Estimates from a network trained on simulations for real and hypothetical materials (not calculations):

[ML-r2SCAN+rVV10] Ba5P2O2 in P4/mmm, #123: ZPE = 25.8 meV per atom
[ML-r2SCAN] Cs2RbSn2F7 in P-1, #2: ZPE = 30.3 meV per atom
[ML-r2SCAN] Cd2V2O7 in Ima2, #46: ZPE = 66.0 meV per atom
[ML-r2SCAN] double perovskite NaLa2OsO6: ZPE = 57.5 meV per atom